Machine-learning estimates, not calculations

estimated r2SCAN+rVV10 predicts that a film of tetragonal Ta2Si(112) on cubic GeTe(111) (remark: this method failed a lab check: work of separation) has an ideal work of separation of 2.5 J m⁻².